Machine-learning estimates, not calculations

fluorite CaF2, Si-on-Ca substitution and an extra K atom between lattice sites on neighbouring sites | ML-predicted HSE06 (remark: shallow levels aren't counted) | ε(+1/-1) referenced to the valence band edge 7.87 eV